Estimates for ideal, clean interfaces

Crystal & Functional & Work of separation [J/m²] \\
\hline
cubic CsPbBr₃(110) grown on SrBiO₃(010) & estimated r²SCAN+rVV10 & 0.8 \\
NbGa₃(101) grown on LaPt₂(100) & estimated r²SCAN+rVV10 & 2.8 \\